ML estimates (not first-principles results)

[ML-HSE06] SnNi3Te2SeS2 (Cc), tellurium on the nickel site (remark: further charges may be stable): Ec − ε(0/−) = 0.25 eV